Task: estimate the ML-r²SCAN result for Sn2CaBa (Cmcm).
Answer: bulk modulus 34 GPa

Task: estimate the ML-r2SCAN+D4 result for Al2Au4Y3 (P4122).
Answer: bulk modulus 102 GPa

Q: What does ML-r²SCAN give for Mo7C2 (Pmn21)?
A: The bulk modulus is 290 GPa.

Task: estimate the ML-r²SCAN result for Ta3MgSr2 (Cm).
Answer: bulk modulus 43 GPa